Surrogate-model predictions

ML-estimated HSE06 predicts that a complex of a nitrogen interstitial and a nitrogen interstitial (N(i)–N(i)) in baddeleyite-type HfO2 has a binding energy for N(i)^-1 + N(i)^-1 ⇌ (N(i)-N(i))^-2 (energy cost of separating the pair) of 0.64 eV.
surrogate HSE06 gives a complex of substitutional nitrogen on the oxygen site and substitutional arsenic on the hafnium site (N(O)–As(Hf)) in HfZrO4 [No. 7] (ordered alloy) a binding energy for As(Hf)^-1 + N(O)^-1 ⇌ (As(Hf)-N(O))^-2 (energy cost of separating the pair) of 0.17 eV.
ML-HSE06 predicts that a complex of substitutional lanthanum on the aluminum site and substitutional silver on the aluminum site (La(Al)–Ag(Al)) in AlN has a binding energy for neutral pair from neutral constituents (energy cost of separating the pair) of 0.49 eV.
estimated HSE06 gives S on C's site next to interstitial O in C [Fd-3m] a binding energy for neutral pair from neutral constituents (energy cost of separating the pair) of 4.39 eV.